* HfTi5C5 (C2/m): ML-r²SCAN rms electron group velocity at E_F 3.47 ×10⁵ m/s
* Y₂Mg₂ZrIn₂Ga (R3m): ML-r²SCAN+rVV10 solar absorptance α_s (opaque) 45.4 %
* C-type Gd₂O₃, native oxygen interstitial: ML-r²SCAN with HSE06 band edges (remark: further charges may be stable) (+/0) charge transition level below the CBM 4.61 eV
* amorphous silicon aluminum oxynitride (Si₀.₆₇Al₀.₃₃O₀.₅₆₅N₀.₈₄₇): ML-r²SCAN with HSE06's shift (remark: a learned potential made the glass; this method failed a lab check) refractive index n at λ = 633 nm 1.867
* InHf₅ (I4/mcm): ML-r²SCAN T_lum (film thickness 10 nm) 24.3 %
* Mg5Pd4Sn (P4/mmm): ML-r²SCAN ε″ (interband, 5 eV) 3.91
* ZnIn₄P₄S (R3m): ML-r²SCAN+rVV10 shifted to the HSE06 gap n at 589 nm 3.22
* CsBaBSe₃ (C2/m): ML-r²SCAN + spin-orbit coupling k-linear spin-splitting coefficient of the valence band 0.0000 eV Å
* Sc2Mn6Ga (Fm-3m): ML-r²SCAN (remark: probably metallic, and in good metals electrons carry most of the heat) κ_ph,min 0.92 W m-1 K-1
* Sr2Sb2O5 (Pnma), at 300 K: ML-r²SCAN median group velocity v_g of the heat carriers 2.13 km s⁻¹
* Ca₃CuMg₄(CrO₄)₈ (P1̄): ML-r²SCAN+U volume 12.3 Å^3/atom
* Nb₃AsN (C2): ML-r²SCAN bandwidth of hyperbolic dispersion 0.000 eV